Estimated by a model fitted to DFT

formula, case, theory, "binding energy (Fermi level at the valence band maximum, > 0 is attractive) [eV]"
c-boron nitride, H–Ti defect pair (H_i–Ti_B), ML-estimated HSE06, 0.07